Formula  Theory  Remark  Predicted Tauc-plot optical bandgap [eV]
Ga–In–Ge amorphous alloy (86 at.% Ga, 7 at.% In and 7 at.% Ge)  ML-r²SCAN with HSE06's shift  a learned potential made the glass; this method failed a lab check  1.0
a-Sb–S (33 at.% Sb and 67 at.% S)  ML-r²SCAN with HSE06's shift  a learned potential made the glass; this method failed a lab check  1.8
a-Si–As–Te–Se (6 at.% Si, 49 at.% As, 9 at.% Te and 36 at.% Se)  ML-r²SCAN with HSE06's shift  a learned potential made the glass; this method failed a lab check  1.2
a-Hf-Y-O-N (cation ratio Hf:Y = 87:13, N/(N+O) = 0.16)  ML-r²SCAN with HSE06's shift  a learned potential made the glass; this method failed a lab check  4.1
amorphous Si49B32Zr19 oxide  ML-r²SCAN with HSE06's shift  a learned potential made the glass; this method failed a lab check  6.0
amorphous Zr89S7Al4 oxide  ML-r²SCAN with HSE06's shift  a learned potential made the glass; this method failed a lab check  5.0
a-Si0.71Nb0.18Al0.11Ox  ML-r²SCAN with HSE06's shift  a learned potential made the glass; this method failed a lab check  4.8
a-Ga–Te–Se (40 at.% Ga, 33 at.% Te and 27 at.% Se)  ML-r²SCAN with HSE06's shift  a learned potential made the glass; this method failed a lab check  1.2
a-Ta0.4Pb0.32Al0.28Ox  ML-r²SCAN with HSE06's shift  a learned potential made the glass; this method failed a lab check  4.2
a-Hf0.72Si0.19Ba0.09Ox  ML-r²SCAN with HSE06's shift  a learned potential made the glass; this method failed a lab check  5.7
a-Ge–As–Se (21 at.% Ge, 17 at.% As and 62 at.% Se)  ML-r²SCAN with HSE06's shift  a learned potential made the glass; this method failed a lab check  1.7
a-La–P–Te (25 at.% La, 20 at.% P and 55 at.% Te)  ML-r²SCAN with HSE06's shift  a learned potential made the glass; this method failed a lab check  1.3
a-BNaAlOx (B:Na:Al = 83:13:4)  ML-r²SCAN with HSE06's shift  a learned potential made the glass; this method failed a lab check  7.5
a-Al–Sb–Te (35 at.% Al, 25 at.% Sb and 40 at.% Te)  ML-r²SCAN with HSE06's shift  a learned potential made the glass; this method failed a lab check  1.0
a-SiTiOx (Si:Ti = 62:38)  ML-r²SCAN with HSE06's shift  a learned potential made the glass; this method failed a lab check  4.7
amorphous Lu63Al37 oxynitride with 70% N  ML-r²SCAN with HSE06's shift  a learned potential made the glass; this method failed a lab check  3.3
a-Ga–Sb–Te–Se (26 at.% Ga, 23 at.% Sb, 42 at.% Te and 9 at.% Se)  ML-r²SCAN with HSE06's shift  a learned potential made the glass; this method failed a lab check  0.8
a-Ti-Nb-O-N (cation ratio Ti:Nb = 63:37, N/(N+O) = 0.72)  ML-r²SCAN with HSE06's shift  a learned potential made the glass; this method failed a lab check  2.8
a-Al0.51Y0.29Si0.14B0.06Ox  ML-r²SCAN with HSE06's shift  a learned potential made the glass; this method failed a lab check  6.1
a-As–Sb–Se (36 at.% As, 45 at.% Sb and 19 at.% Se)  ML-r²SCAN with HSE06's shift  a learned potential made the glass; this method failed a lab check  0.4
a-Y–Te–Se (23 at.% Y, 66 at.% Te and 11 at.% Se)  ML-r²SCAN with HSE06's shift  a learned potential made the glass; this method failed a lab check  1.0
a-La0.44Nb0.33Hf0.14Bi0.09Ox  ML-r²SCAN with HSE06's shift  a learned potential made the glass; this method failed a lab check  4.3
a-Si-Zr-O-N (cation ratio Si:Zr = 97:3, N/(N+O) = 0.16)  ML-r²SCAN with HSE06's shift  a learned potential made the glass; this method failed a lab check  5.2
a-La0.67Sr0.15Nb0.1Zr0.08Ox  ML-r²SCAN with HSE06's shift  a learned potential made the glass; this method failed a lab check  4.7
a-NbSiOx (Nb:Si = 82:18)  ML-r²SCAN with HSE06's shift  a learned potential made the glass; this method failed a lab check  4.3
a-B0.75Sr0.14Hf0.11Ox  ML-r²SCAN with HSE06's shift  a learned potential made the glass; this method failed a lab check  6.7
a-Ge–Te–Se (36 at.% Ge, 41 at.% Te and 23 at.% Se)  ML-r²SCAN with HSE06's shift  a learned potential made the glass; this method failed a lab check  0.7
a-Zn–As–Sb–S (13 at.% Zn, 13 at.% As, 9 at.% Sb and 65 at.% S)  ML-r²SCAN with HSE06's shift  a learned potential made the glass; this method failed a lab check  2.1
amorphous Hf50Mo50 oxynitride with 27% N  ML-r²SCAN with HSE06's shift  a learned potential made the glass; this method failed a lab check  3.2
amorphous Ge25Ga11Se19Te45  ML-r²SCAN with HSE06's shift  a learned potential made the glass; this method failed a lab check  0.7
a-B0.75Al0.17Si0.08Ox  ML-r²SCAN with HSE06's shift  a learned potential made the glass; this method failed a lab check  7.5
amorphous Zr85Sc8Pd7 oxide  ML-r²SCAN with HSE06's shift  a learned potential made the glass; this method failed a lab check  4.4